Throughout this document, values are a machine-learned model's estimates of what the named functional would produce, not calculations or measurements. Some random noise has been added.

Checked the estimated r2SCAN+rVV10 work of separation (relaxed separated slabs minus the joined interface, per unit area, with the impurity on its preferred side) for a film of Ni(001) on N-terminated TaN(11-21) (ε-TaN structure) with 1/4 ML of O at the interface (remark: this method has passed no lab check, and failed one on pairs that react) and got 2.2 J m-2.
For Ir(111) deposited over a sheet density of 4.6e14 H atoms per cm² on ReB2(10-10) (rhenium diboride type) (remark: this method has passed no lab check, and failed one on pairs that react), we find the estimated r2SCAN+rVV10 interfacial work of separation (both surfaces relaxed, impurity retained by the one that binds it more strongly) to be 3.70 J m-2.
Evaluating the work of separation after relaxation for the NiAl(110)-on-CoSi2(110) (fluorite type) interface carrying 1.0e15 atoms/cm² of H (remark: not checked against measurements) with estimated DFT (r2SCAN) gives 0.87 J m-2.
For a system consisting of an interface holding C at 10.9 atoms per nm² between Zn(0001) and NbB(111) (CrB type) (remark: this method has passed no lab check, and failed one on pairs that react), the estimated r2SCAN+rVV10 relaxed separation work is 0.8 J m-2.
Next is Re(0001)/WO3(010) (monoclinic tungsten trioxide type) with N at a coverage of 3/4 ML between film and substrate (remark: not checked against measurements), where estimated DFT (r2SCAN) puts the film-substrate work of separation (including relaxation, with the impurity remaining on the surface where it is more stable) at 0.1 J m-2.
We report the estimated DFT (r2SCAN) relaxed work of separation for the Zn(0001)/W2C(101) (ζ-Fe2N type) boundary decorated with Cl at a dose of 3.5e14 cm^-2 (remark: not checked against measurements) as 0.9 J m-2.
Applied to Al-terminated Ti2AlC(0001) (211 MAX type) coated with Ca(111), with 6.2 atoms of Mg per square nanometre at the boundary (remark: not checked against measurements), estimated DFT (r2SCAN) gives the interfacial work of separation (both surfaces relaxed, impurity retained by the one that binds it more strongly) as 1.1 J m-2.
